a-(SiO2)0.98(Na2O)0.02 by ML-r²SCAN (remark: a learned potential made the glass) → static k value 4.04
a-(Y2O3)0.89(Li2O)0.11 by ML-r²SCAN (remark: a learned potential made the glass) → static k value 17.6
a-(Al2O3)0.37(HfO2)0.329(TiO2)0.301 by ML-r²SCAN (remark: a learned potential made the glass) → static k value 14.7
amorphous Sb25Ge6Se56S13 by ML-r²SCAN (remark: a learned potential made the glass) → static k value 18.4
a-(ZnO)0.658(Al2O3)0.195(Ga2O3)0.094(La2O3)0.054 by ML-r²SCAN (remark: a learned potential made the glass) → static k value 12.2
a-Sb38Te42Se7S13 (at.%) by ML-r²SCAN (remark: a learned potential made the glass) → static k value 40.5
amorphous Si78Y16B6 oxide by ML-r²SCAN (remark: a learned potential made the glass) → static k value 5.52
amorphous Ta92Te8 oxide by ML-r²SCAN (remark: a learned potential made the glass) → static k value 19.5
a-(Al2O3)0.6(MgO)0.304(SiO2)0.096 by ML-r²SCAN (remark: a learned potential made the glass) → static k value 8.4
a-(Y2O3)0.235(GeO2)0.469(SiO2)0.296 by ML-r²SCAN (remark: a learned potential made the glass) → static k value 10.5
a-(ZnO)0.77(MgO)0.19(SnO2)0.04 by ML-r²SCAN (remark: a learned potential made the glass) → static k value 11.8
a-(B2O3)0.303(Ta2O5)0.193(Nb2O5)0.185(SiO2)0.319 by ML-r²SCAN (remark: a learned potential made the glass) → static k value 9.5
a-Si0.81Ca0.1B0.09O1.026N0.553 by ML-r²SCAN (remark: a learned potential made the glass) → static k value 6.23
Si27.7Ti4Zr1.7O66.7 glass by ML-r²SCAN (remark: a learned potential made the glass) → static k value 4.80
a-Si0.58Al0.42O0.786N0.669 by ML-r²SCAN (remark: a learned potential made the glass) → static k value 7.8
amorphous Zn71Te24S5 oxide by ML-r²SCAN (remark: a learned potential made the glass) → static k value 14.0
amorphous W50Mo28Si22 oxide by ML-r²SCAN (remark: a learned potential made the glass) → static k value 9.0
a-(Nb2O5)0.505(Al2O3)0.364(PbO)0.131 by ML-r²SCAN (remark: a learned potential made the glass) → static k value 15.8
a-(SiO2)0.617(MgO)0.319(Y2O3)0.064 by ML-r²SCAN (remark: a learned potential made the glass) → static k value 7.27
a-(ZrO2)0.511(TiO2)0.402(Bi2O3)0.087 by ML-r²SCAN (remark: a learned potential made the glass) → static k value 26.4
a-(SiO2)0.421(ZnO)0.421(SnO2)0.133(In2O3)0.026 by ML-r²SCAN (remark: a learned potential made the glass) → static k value 8.9
a-(SiO2)0.773(K2O)0.129(P2O5)0.067(Li2O)0.031 by ML-r²SCAN (remark: a learned potential made the glass) → static k value 5.15
amorphous Al62Si20Ta18 oxide by ML-r²SCAN (remark: a learned potential made the glass) → static k value 8.6
a-(HfO2)0.526(ZrO2)0.331(Nb2O5)0.143 by ML-r²SCAN (remark: a learned potential made the glass) → static k value 21.4